Rough figures, taken from calculations and perturbed at random.

In the approximate r²SCAN+rVV10 with HSE06 band edges description of cubic HfO2(110) deposited on SiSe2(010), the valence offset (film less substrate) is 0.6 eV.
What does approximate HSE06 with spin–orbit coupling give for the hole barrier from the first layer into the second of Si0.75Ge0.25/Si0.875Ge0.125 on Si(001)? 0.0 eV.
Checked the approximate DFT-r2SCAN segregation energy (from the interior of Si0.75Ge0.25) for substitutional S on Ge or Si sites at the Si/Si0.75Ge0.25(001) heterointerface (1.66 × 10¹⁴ atoms per square centimeter) (remark: the alloy is an ordered stand-in) and got 0.0 eV.
Using approximate DFT-r2SCAN, we find that the top of the highest hop in which the guest moves for Ru-vacancy-assisted migration of Ru-site Ni in hcp ruthenium is about 1.5 eV.
